## O₈Si₃Sn(101̄0) slab (P3₂21), from the bulk band edges
ML-r2SCAN results
ionization energy: 8.46 eV